Rough figures, taken from calculations and perturbed at random

Task: estimate the approximate DFT-HSE06 result for Ga on Al's site next to Ge on Al's site in wurtzite AlN (P63mc).
Answer: (+/−) defect level above the top of the valence band 5.25 eV

Q: What does approximate DFT-HSE06 give for the complex formed by C at the Al position and Ca at the Al position in sapphire (Al2O3)?
A: The (2−/3−) defect level above the top of the valence band is 6.61 eV.